crystal  method  valence band step from Ba2OTe to MnF2 [eV]
tetragonal MnF2 (100) on a tetragonal Ba2OTe (001) substrate  ML-r2SCAN+rVV10 with HSE06 band edges  -1.9